Estimates, from a fitted model

# ML-estimated heat conductivity [W/(m K)]; ML-estimated average atomic volume [Å³ per atom]; ML-estimated ΔH_f [eV/atom]; ML-estimated θ_D [K]
TiMn2O6 (titanium manganese oxide): 8.4 9.81 -2.3 703
Tl4FeGe3Te3Se6: 0.400 28.5 -0.34 146
V2NdSe4: 1.82 20.9 -1.3 266
Zn2Al2Se5: 2.75 22.9 -1.0 248
Al0.53In0.47As (aluminum indium arsenide): 7.8 24.9 -0.45 304
Ge2S5W: 3.33 22.3 -0.50 234
Si2As6Ge3O25: 5.9 12.88 -1.8 459
HgTiSe3 (mercury titanium selenide): 0.64 23.9 -0.80 176
SrS3: 1.80 22.6 -1.3 286
Zn0.94Be0.06Se (zinc beryllium selenide): 6.9 22.3 -0.9 281